{"compound": "cubic Rb2Ge2Te3", "space_group": "P2_13, No. 198", "method": "ML-HSE", "predicted energy band gap [eV]": 2.2}
{"compound": "triclinic C24H14F12Se4O8Rh2", "space_group": "P-1, No. 2", "method": "ML-HSE", "predicted energy band gap [eV]": 2.8}
{"compound": "cubic Cs9AsTe3", "space_group": "Pm-3m, No. 221", "method": "an ML model of an optimally tuned hybrid with spin-orbit coupling", "predicted energy band gap [eV]": 1.8}
{"compound": "tetragonal BaEuP2I2F8", "space_group": "P4mm, No. 99", "method": "ML-HSE", "predicted energy band gap [eV]": 2.2}
{"compound": "cubic Cd15TiS16 (cadmium titanium sulfide)", "space_group": "I-43m, No. 217", "method": "ML-HSE", "predicted energy band gap [eV]": 1.0}
{"compound": "Cu2MgSiS4", "space_group": "I-4", "method": "ML-HSE", "predicted energy band gap [eV]": 3.1}
{"compound": "monoclinic Ca2Mg2P3 (calcium magnesium phosphide)", "space_group": "C2/m, No. 12", "method": "ML-HSE", "predicted energy band gap [eV]": 1.3}
{"compound": "tetragonal As5InTe4", "space_group": "I4/m, No. 87", "method": "ML-HSE", "predicted energy band gap [eV]": 0.0}
{"compound": "KPb(BF4)3", "space_group": "I-4c2", "method": "ML-HSE", "predicted energy band gap [eV]": 8.4}
{"compound": "monoclinic (NF4)3Al2(PO4)3", "space_group": "C2/c, No. 15", "method": "ML-HSE", "predicted energy band gap [eV]": 4.3}
{"compound": "Y8Sc16Pd6Au3", "space_group": "Cmmm", "method": "ML-HSE", "predicted energy band gap [eV]": 0.0}
{"compound": "NbMnS2", "space_group": "Pnma", "method": "ML-HSE", "predicted energy band gap [eV]": 0.0}
{"compound": "orthorhombic TlOF", "space_group": "Pmn2_1, No. 31", "method": "ML-HSE", "predicted energy band gap [eV]": 0.8}
{"compound": "Zr3OsO4(OH)2·6H2O", "space_group": "C2/c", "method": "ML-HSE", "predicted energy band gap [eV]": 3.2}
{"compound": "RbGa4Si2Au3S12", "space_group": "P-1", "method": "ML-HSE", "predicted energy band gap [eV]": 3.0}
{"compound": "Be4(P2Se6)3", "space_group": "C2/m", "method": "ML-HSE", "predicted energy band gap [eV]": 1.9}